Estimates, from a fitted model

Columns: ML-estimated thermal conductivity [W/(m K)]; ML-estimated Debye temperature [kelvin]; ML-estimated melting point [K]; ML-estimated elastic modulus [GPa]; ML-estimated rigidity [GPa]
Ba2CuBi2S6 = 0.53 219 1192 58 23.3
BiNaRb2Cl6 (Fm-3m) = 0.52 180 859 25.5 10.1
Cd0.8Sr0.2F2 = 1.54 320 1288 80 30.3
Mg0.7Cd0.3S = 3.81 300 1619 52 19.1
MnTeS3 = 1.69 243 864 51 21.0
Ta2Te9 (P-1) = 6.0 161 1220 50.1 19.6
Zn3Hf2S7 = 1.55 268 1473 69 27.0
P2W3O12 = 5.8 385 1364 142 57
ErCa4P3O10 = 2.15 461 1723 102 40.9
Ba3Te6Ge2 = 0.69 151 1231 32.4 12.5
NdSbTe2O = 1.13 187 1250 59 23.4
Hg2Ag4Na3I11 = 0.230 94.3 554 13.5 4.96
TaKS3 = 1.25 222 1248 45.7 18.4
AlBa4Sb3O = 0.90 189 1521 51 20.5
Ca1.008Mg0.984Fe0.005Mn0.0026Ru0.0004C2O6 = 5.7 581 1313 118 47.0
CsSrBe2B2O6F = 2.07 426 1479 95 37.5
Sm2Ge2O7 = 2.56 439 1765 154 57
W2CuYbS8 = 3.10 230 1265 61 23.8
Na1.95Li4.55Sn2 = 5.1 278 887 36.2 15.3
LaBe3P3 = 6.4 511 1815 144 60
NbSr17S18 = 4.38 311 2344 84 33.9
CeSBrO4 = 2.36 309 1138 69 27.1
Fe7Te10 = 3.52 197 1108 51 20.2
KCl0.85I0.15 = 2.91 201 996 21.0 8.5